ML estimates for possibly hypothetical materials.

hexagonal BaAg$_5$(0001) on top of orthorhombic KAs(001) was studied in ML-r2SCAN+rVV10 with HSE06 band edges (remark: this method failed a lab check), where its n-type barrier height equals 0.70 eV.

fcc cobalt(110) on top of CaFe2O4-type strontium yttrium oxide (001) was studied in ML-r2SCAN+rVV10 with HSE06 band edges (remark: this method failed a lab check), where its n-type barrier height equals 1.75 eV.

hexagonal beryllium(0001) on top of zircon-type hafnium silicate (100) was studied in ML-r2SCAN+rVV10 with HSE06 band edges (remark: this method failed a lab check), where its n-type barrier height equals 2.33 eV.

Within ML-r2SCAN+rVV10 with HSE06 band edges, P4/mmm BaNb7O9(001) on R-3m NaRhO2(10-14), fit 2 (remark: this method failed a lab check) is found to have an n-type barrier height of 1.64 eV.

hexagonal YGa$_2$(0001) on top of orthorhombic AlO$_2$H(100), coincidence cell 2 was studied in ML-r2SCAN+rVV10 with HSE06 band edges (remark: this method failed a lab check), where its n-type barrier height equals 1.97 eV.

Within ML-r2SCAN+rVV10 with HSE06 band edges, cubic LaZn(100) on top of tetragonal zirconia(001) (remark: this method failed a lab check) is found to have an n-type barrier height of 0.78 eV.

hexagonal Nb$_2$AlC(0001) on top of monoclinic CaGa$_4$O$_7$(100) was studied in ML-r2SCAN+rVV10 with HSE06 band edges (remark: this method failed a lab check), where its n-type barrier height equals 0.50 eV.

monoclinic niobium diarsenide (10$\bar{1}$) on top of cubic lithium antimonide (110) was studied in ML-r2SCAN+rVV10 with HSE06 band edges (remark: this method failed a lab check), where its n-type barrier height equals 0.72 eV.

P6/mmm HfB2(10-11) on P21 Te2O5(10-1) was studied in ML-r2SCAN+rVV10 with HSE06 band edges (remark: this method failed a lab check), where its n-type barrier height equals 0.77 eV.

cubic MgAu(110) on top of cubic copper(I) iodide (110) was studied in ML-r2SCAN+rVV10 with HSE06 band edges (remark: this method failed a lab check), where its n-type barrier height equals 1.60 eV.

Within ML-r2SCAN+rVV10 with HSE06 band edges, Im-3m W(100) on Pnma LaInO3(110) (remark: this method failed a lab check) is found to have an n-type barrier height of 0.97 eV.

cubic trivanadium silicide (100) on top of cubic ErNiSb(110) was studied in ML-r2SCAN+rVV10 with HSE06 band edges (remark: this method failed a lab check; 4f levels left out), where its n-type barrier height equals 0.23 eV.

Within ML-r2SCAN+rVV10 with HSE06 band edges, WC-type molybdenum phosphide (10$\bar{1}$0) on top of X$_1$-La$_2$SiO$_5$(10$\bar{1}$) (remark: this method failed a lab check) is found to have an n-type barrier height of 3.22 eV.

Within ML-r2SCAN+rVV10 with HSE06 band edges, I4/mcm Mo5Si3(110) on R-3m Bi2Se3(0001) (remark: this method failed a lab check) is found to have an n-type barrier height of -0.63 eV.

L12 VRh$_3$(110) on top of tetragonal InGaSb$_2$(100) [zincblende (110)] was studied in ML-r2SCAN+rVV10 with HSE06 band edges (remark: this method failed a lab check), where its n-type barrier height equals 0.03 eV.

Within ML-r2SCAN+rVV10 with HSE06 band edges, Pm-3m ZrRh3(110) on P4mm PbTiO3(210) (remark: this method failed a lab check) is found to have an n-type barrier height of 0.71 eV.

Pm-3m LaZn(110) on P21/c Ca3WO6(001) was studied in ML-r2SCAN+rVV10 with HSE06 band edges (remark: this method failed a lab check), where its n-type barrier height equals 0.34 eV.

Pm-3m PrMg(110) on R-3m NaScO2(0001) was studied in ML-r2SCAN+rVV10 with HSE06 band edges (remark: this method failed a lab check; 4f levels left out), where its n-type barrier height equals 3.07 eV.

I4/mcm Cr5B3(001) on R-3m RbTbSe2(0001) was studied in ML-r2SCAN+rVV10 with HSE06 band edges (remark: this method failed a lab check; 4f levels left out), where its n-type barrier height equals 2.50 eV.

Within ML-r2SCAN+rVV10 with HSE06 band edges, Fm-3m Al(110) on P42/m PdS(100) (remark: this method failed a lab check) is found to have an n-type barrier height of -0.16 eV.

P63/mmc V2AlC(0001) on P42/mnm GeO2(110) was studied in ML-r2SCAN+rVV10 with HSE06 band edges (remark: this method failed a lab check), where its n-type barrier height equals 0.20 eV.

Within ML-r2SCAN+rVV10 with HSE06 band edges, Immm V3B4(001) on R-3m AgInO2(01-12) (remark: this method failed a lab check) is found to have an n-type barrier height of -0.23 eV.

cubic cobalt aluminide (100) on top of chalcopyrite silver aluminum telluride (103), coincidence cell 2 was studied in ML-r2SCAN+rVV10 with HSE06 band edges (remark: this method failed a lab check), where its n-type barrier height equals 1.30 eV.

cubic ruthenium aluminide (111) on top of orthorhombic Sr$_3$Sn$_2$O$_7$(001) was studied in ML-r2SCAN+rVV10 with HSE06 band edges (remark: this method failed a lab check), where its n-type barrier height equals 0.75 eV.